Surrogate-model predictions

{"formula": "ordered zinc blende Si0.5Ge0.5", "case": "diffusion of interstitial vanadium, doubly positive", "xc": "ML-estimated DFT-HSE06", "migration barrier [eV]": 1.53}
{"formula": "rock-salt MgO", "case": "Sc in interstitial configuration in the +3 charge state", "xc": "surrogate r2SCAN", "rate-limiting migration barrier [eV]": 2.26}
{"formula": "AlAs", "case": "P_As–V_As pair with charge +1, zinc-blende", "xc": "ML-predicted r2SCAN", "kinetic barrier to long-range diffusion [eV]": 2.5}
{"formula": "GaSb", "case": "diffusing Zr interstitials with charge +2, zinc-blende", "xc": "estimated HSE06", "long-range migration barrier [eV]": 1.54}
{"formula": "ZnTe", "sg": "F-43m", "case": "S migration by the interstitial mechanism, zinc-blende, charge +2", "xc": "estimated r2SCAN", "kinetic barrier to long-range diffusion [eV]": 0.74}
{"formula": "SiC", "case": "vacancy-assisted Y on Si sites (with V_Si) with charge +1, 4H", "xc": "surrogate HSE06", "diffusion barrier [eV]": 6.13}
{"formula": "Cu2O", "sg": "Pn-3m", "case": "interstitial C in the -2 charge state, cuprite", "xc": "ML-predicted r2SCAN", "migration enthalpy [eV]": 1.28}
{"formula": "GaP", "sg": "F-43m", "case": "Ni(i)(+1), zinc-blende", "xc": "surrogate HSE06", "migration enthalpy [eV]": 0.5}
{"formula": "BeO", "sg": "P63mc", "case": "migration of interstitial Au, wurtzite, charge +1", "xc": "estimated r2SCAN", "rate-limiting migration barrier [eV]": 0.85}